Compound  Space group  Case  Theory  Remark  Result
PdSc$_2$BaO$_5$  P4/mbm  -  ML-r2SCAN meta-GGA  -  ε$_∞$ 5.6
Ti$_2$N in contact with GaSb (110)  -  -  ML-r2SCAN meta-GGA  -  interfacial energy per unit area (γ$_{int}$) 1.1 J m⁻²
HfS$_2$ in bilayer form  -  -  ML-r2SCAN+rVV10  this method failed a lab check  work of separation W$_{sep}$ 0.27 J m⁻²
WEuFeO$_5$  Pnma  -  ML-HSE06 hybrid DFT  -  predicted electronic band gap 0.9 eV
Hf$_2$Cu in contact with AlN (0001)  -  -  ML-r2SCAN with HSE06 band edges  this method failed a lab check  n-SBH 2.9 eV
MgInSiN3  P21  -  ML-HSE06 hybrid DFT  -  ε$_∞$ 4.7
Au$_4$Pd$_8$Sr  I4/mmm  -  ML-r2SCAN meta-GGA  -  bare plasma frequency ω$_{pl}$ 3.6 eV
Nb  Im-3m  dilute Rh solute  ML-r2SCAN meta-GGA  -  solution energy relative to the elemental solute -1.4 eV
Cu$_3$AsS$_4$ (110) [Pmn2$_1$]/GeS (100) [Pnma] interface  -  -  ML-r2SCAN+rVV10 with HSE06 band edges  -  barrier height for holes going from Cu$_3$AsS$_4$ to GeS 0.0 eV
Ta8MoW7C12N4  Cmm2  (010) surface  ML-r2SCAN meta-GGA  -  E$_{vac}$ − E$_F$ 4.2 eV
BiGdTb$_4$O$_4$  I4/mmm  -  ML-r2SCAN meta-GGA  4f levels left out  predicted electronic band gap 0.0 eV
InGeSe$_2$  P6/mmm  -  ML-r2SCAN meta-GGA  -  predicted electronic band gap 0.0 eV
Fe5Ge9As6  Cmc21  -  ML-r2SCAN meta-GGA  -  G 82 GPa
Fe (110)/ML MoSSe (S side down)  -  -  ML-r2SCAN+rVV10 with HSE06 band edges  this method failed a lab check  n-SBH 0.6 eV
GaLaO$_3$  P6$_3$cm  -  ML-HSE06 hybrid DFT  -  ε$_∞$ 3.8
MoAl$_6$Sr$_4$O$_{16}$  I-4m2  -  ML-HSE06 hybrid DFT  -  predicted electronic band gap 5.1 eV
TaON  P2$_1$/c  Nb$_{\mathrm{Ta}}$  an ML model of the study of a defect (r2SCAN, against HSE06's band edges)  further charges may be stable  mid-gap defect formation energy in the most favourable chemical-potential limit 0.8 eV
BiS$_2$ in bilayer form  -  -  ML-r2SCAN+rVV10  this method failed a lab check  work of separation W$_{sep}$ 0.37 J m⁻²
TiSi$_{39}$C$_{40}$ (0 1 0) surface  Pm  from the bulk band edges  ML-r2SCAN meta-GGA  -  IP 5.7 eV
AuSn (10-11) [P6$_3$/mmc] on a Ru (10-10) [P6$_3$/mmc] substrate, coincidence cell 3  -  -  ML-r2SCAN+rVV10  this method failed a lab check  W$_{sep}$ 3.3 J m⁻²
Nb$_3$NiN$_4$  Immm  -  ML-r2SCAN meta-GGA  -  predicted electronic band gap 0.0 eV
In2Te3  Cmc21  In vacancy  ML-r2SCAN+rVV10 with HSE06 band edges  further charges may be stable  E(+1/0) - E$_{VBM}$ 0.2 eV
Y$_3$Sr$_6$Ba$_2$ (01-12) surface  R-3m  -  ML-r2SCAN meta-GGA  -  E$_{vac}$ − E$_F$ 2.5 eV
a-Si-Ca-O-N (cation ratio Si:Ca = 64:36, N/(N+O) = 0.52)  -  -  ML-r2SCAN+rVV10  a learned potential made the glass  E-modulus 118 GPa
NaCrVSe4  Pm  -  ML-r2SCAN meta-GGA  -  ε(0) 20
Mg$_3$YLa$_2$Ge$_6$ (1 1 1) surface  Fm-3m  -  ML-r2SCAN meta-GGA  -  specific surface energy 0.7 J m⁻²
Rh$_5$Sc (1 3 1) surface  Cmmm  -  an ML model of the study of adsorption in HSE06+D4 (starting from r2SCAN's structures)  -  HSE06-D4 adsorption energy of OH -0.8 eV
Pb$_2$TiO$_6$ (1 0 1) surface  P4$_2$/mnm  from the bulk band edges  ML-HSE06 hybrid DFT  -  IP 7.9 eV
Ag$_4$Ca$_2$Ge$_3$Se$_9$  P2$_1$  -  ML-r2SCANh  -  predicted electronic band gap 1.5 eV
a-Ga–Ge–Sb–Te (22 at.% Ga, 29 at.% Ge, 16 at.% Sb and 33 at.% Te)  -  -  ML-r2SCAN+D3  a learned potential made the glass  predicted electronic gap not counting tail states 1.2 eV
SnCu$_2$BaSeS$_3$  P1  Va$_{\mathrm{Cu}}$  ML-HSE06 hybrid DFT  further charges may be stable  E(0/−1) - E$_{VBM}$ 0.1 eV
MnNaKO$_2$  C2/m  -  ML-r2SCAN+U  -  formation enthalpy -1.7 eV atom⁻¹